ML estimates for materials that may not exist (not calculations):

ML-r2SCAN+rVV10 run on CeAsOs3W in #160 finished: estimated energy gap = 0.00 eV
ML-r2SCAN run on VCoRuRh in Pmmm finished: estimated energy gap = 0.00 eV
ML-r2SCAN run on Ca15Tc(O2)16 in #139 finished: estimated energy gap = 1.09 eV
ML-r2SCAN run on Ti2MoAu2 in #69 finished: estimated energy gap = 0.00 eV